| Crystal | Method | Remark | φ_Bn [eV] |
|---|---|---|---|
| Ag(111)/1L-ZrNCl contact | ML-r2SCAN+rVV10 with HSE06 band edges | this method failed a lab check | 0.12 |
| Co(10-10)/1L-PtS2 contact | ML-r2SCAN+rVV10 with HSE06 band edges | this method failed a lab check | 1.31 |
| Fe(110)/1L-SnSe2 contact | ML-r2SCAN+rVV10 with HSE06 band edges | this method failed a lab check | 0.38 |
| HfSiS/1L-BiOBr contact | ML-r2SCAN+rVV10 with HSE06 band edges | this method failed a lab check | -0.07 |
| Zn(10-10)/1L-α-In2Se3 (octahedral In down) contact | ML-r2SCAN+rVV10 with HSE06 band edges | this method failed a lab check | -0.49 |
| monolayer WSSe (S side down) on Sb(0001) | ML-r2SCAN+rVV10 with HSE06 band edges | this method failed a lab check | 0.26 |
| Rh(100)/1L-GaTe contact | ML-r2SCAN+rVV10 with HSE06 band edges | this method failed a lab check | 0.90 |
| AuIn2(111)/1L-BiOI contact | ML-r2SCAN+rVV10 with HSE06 band edges | this method failed a lab check | -0.44 |
| IrTe2/1L-ZrS2 contact | ML-r2SCAN+rVV10 with HSE06 band edges | this method failed a lab check | 0.30 |
| monolayer MoSi2N4 on NbN(100) | ML-r2SCAN+rVV10 with HSE06 band edges | this method failed a lab check | -0.15 |
| Pt(110)/1L-MoTe2 contact | ML-r2SCAN+rVV10 with HSE06 band edges | this method failed a lab check | 0.81 |
| TiTe2/1L-ZrSe3 contact | ML-r2SCAN+rVV10 with HSE06 band edges | this method failed a lab check | 0.46 |
| Ir(111)/1L-ZrS2 contact | ML-r2SCAN+rVV10 with HSE06 band edges | this method failed a lab check | 0.67 |
| CoSi2(110)/1L-ZrSe3 contact | ML-r2SCAN+rVV10 with HSE06 band edges | this method failed a lab check | 0.31 |
| TiS2/1L-phosphorene contact | ML-r2SCAN+rVV10 with HSE06 band edges | this method failed a lab check | 1.31 |
| TiC(100)/1L-WSi2N4 contact | ML-r2SCAN+rVV10 with HSE06 band edges | this method failed a lab check | 1.39 |
| CoSi2(110)/1L-PbI2 contact | ML-r2SCAN+rVV10 with HSE06 band edges | this method failed a lab check | 0.50 |
| HfN(100)/1L-antimonene contact | ML-r2SCAN+rVV10 with HSE06 band edges | this method failed a lab check | 0.64 |
| Td-WTe2/1L-TiS3 contact | ML-r2SCAN+rVV10 with HSE06 band edges | this method failed a lab check | 0.33 |
| In(001)/1L-PdSe2 contact | ML-r2SCAN+rVV10 with HSE06 band edges | this method failed a lab check | 0.65 |
| Pd(100)/1L-ZrNCl contact | ML-r2SCAN+rVV10 with HSE06 band edges | this method failed a lab check | 0.20 |
| TaSe2/1L-PtSe2 contact | ML-r2SCAN+rVV10 with HSE06 band edges | this method failed a lab check | 1.29 |
| Sn(100)/1L-GaS contact | ML-r2SCAN+rVV10 with HSE06 band edges | this method failed a lab check | 0.67 |
| ZrTe2/1L-ZrS3 contact | ML-r2SCAN+rVV10 with HSE06 band edges | this method failed a lab check | 0.36 |